intermetallic TiAl40Rh7 (space group P-42m) by ML-r²SCAN → shear modulus 69 GPa